Q: What does ML-DFT (r2SCAN) give for AlGaGeO5 in P2_1/c?
A: The CBM effective mass is 0.3 m_0.

Q: What does ML-r2SCAN+rVV10 give for mercurous iodide in P-3m1?
A: The CBM effective mass is 0.27 m_0.